# Properties predicted by machine learning

When monoclinic TiAg<sub>2</sub>Te<sub>3</sub> (C2/m, #12) is calculated with ML-HSE06 with spin-orbit coupling, the estimated electronic band gap is 0.53 eV. We ran ML-HSE06 on tetragonal AlCo<sub>2</sub>CuO<sub>4</sub> (I-42m, #121) and found that its estimated electronic band gap is 1.77 eV.